Estimates for ideal, clean interfaces

According to estimated r²SCAN+rVV10, a cubic PaIr₃(110)/hexagonal Cd(101̄1) junction has a work of separation of 3.21 J/m2.
At the estimated r²SCAN+rVV10 level, a cubic ThSe(100)/trigonal Li₂CeP₂(101̄1) junction (remark: this method failed a lab check: work of separation) shows a work of separation of 1.14 J/m2.
According to estimated r²SCAN+rVV10, Pm-3m Pd3Sn(100) on Pnnm OsP2(101) (remark: this method failed a lab check: work of separation) has a work of separation of 3.12 J/m2.
According to estimated r²SCAN+rVV10, I4/mmm NbPd3(101) on P63/mmc Ru(10-10) has a work of separation of 5.86 J/m2.
At the estimated r²SCAN+rVV10 level, Zn(0001) in contact with LiNbO₃(112̄0) (remark: this method failed a lab check: a work of adhesion's change between two substrates) shows a work of separation of 0.51 J/m2.
According to estimated r²SCAN+rVV10, an orthorhombic ZrSi₂(021)/cubic V(100) junction has a work of separation of 4.08 J/m2.
At the estimated r²SCAN+rVV10 level, a tetragonal GeO₂(100)/orthorhombic K₂PtS₂(001) junction shows a work of separation of 0.49 J/m2.
According to estimated r²SCAN+rVV10, an orthorhombic TiB(101)/tetragonal Ta₂Si(101) junction has a work of separation of 4.79 J/m2.